These calculated values have been blurred a little, so none is exact.

Approximate HSE06 + SOC | the In<sub>0.1875</sub>Ga<sub>0.8125</sub>As<sub>0.4375</sub>Sb<sub>0.5625</sub>–InAs heterointerface, (110) orientation, at the in-plane lattice constant of GaSb | electron barrier from the first layer into the second | about -0.23 eV
For a system consisting of the HgMgTe (Hg content 50%)–CdTe heterointerface, (001) orientation, at the in-plane lattice constant of CdTe, the approximate HSE06 + SOC electron barrier from the first layer into the second is 0.21 eV.
For a system consisting of In0.875Al0.125P/In0.4375Ga0.5625As on InP(001), the approximate HSE06 + SOC electron barrier from the first layer into the second is -0.49 eV.
At the approximate dielectric-dependent hybrid + SOC level, the electron barrier from the first layer into the second for the Y<sub>0.5</sub>Bi<sub>0.5</sub>ScO<sub>3</sub>–CaHf<sub>0.25</sub>Ti<sub>0.75</sub>O<sub>3</sub> heterointerface, (001) orientation, at the in-plane lattice constant of NaTaO<sub>3</sub> (remark: this method failed a lab check: barrier for electrons) is -1.51 eV.
Result for the AlSb–InAsSb (Sb content 18.75%) heterointerface, (001) orientation, at the in-plane lattice constant of InAs<sub>0.8125</sub>Sb<sub>0.1875</sub>, approximate HSE06 + SOC level, electron barrier from the first layer into the second: about -1.4 eV.
In approximate HSE06 + SOC, the electron barrier from the first layer into the second associated with In0.6875Al0.3125As0.25Sb0.75/In0.5625Al0.1875Ga0.25As on GaSb(001) is about -0.58 eV.
Going by approximate HSE06 + SOC, the electron barrier from the first layer into the second for the In<sub>0.0625</sub>Al<sub>0.8125</sub>Ga<sub>0.125</sub>As–InP heterointerface, (001) orientation, at the in-plane lattice constant of InP should be -0.52 eV.
Result for β-Al1.5Ga0.5O3/β-AlGaO3 on β-AlGaO3(001), approximate dielectric-dependent hybrid + SOC level, electron barrier from the first layer into the second: about -0.31 eV.
This section concerns the AlAs–ZnSTe (Te content 31.25%) heterointerface, (110) orientation, at the in-plane lattice constant of GaAs (remark: this method failed a lab check: barrier for electrons), whose electron barrier from the first layer into the second in approximate HSE06 + SOC is 0.0 eV.
Evaluating the electron barrier from the first layer into the second for the In<sub>0.625</sub>Al<sub>0.25</sub>Ga<sub>0.125</sub>P–In<sub>0.1875</sub>Al<sub>0.8125</sub>As<sub>0.4375</sub>P<sub>0.5625</sub> heterointerface, (110) orientation, at the in-plane lattice constant of GaAs with approximate HSE06 + SOC gives -0.17 eV.
Note on the AlAsSb (Sb content 87.5%)–AlGaSb (Al content 18.75%) heterointerface, (001) orientation, at the in-plane lattice constant of AlAs<sub>0.125</sub>Sb<sub>0.875</sub>: electron barrier from the first layer into the second with approximate HSE06 + SOC is about 0.01 eV.
For a system consisting of the SiGe (Ge content 43.75%)–SiGe (Ge content 59.375%) heterointerface, (001) orientation, at the in-plane lattice constant of Ge, the approximate HSE06 + SOC electron barrier from the first layer into the second is about 0.05 eV.
